# Predictions of a model fitted to DFT for known or invented materials

Ba3MnSn2O9 (space group No. 164) by ML-r2SCAN+U and HSE06 => total infrared intensity 16906 km/mol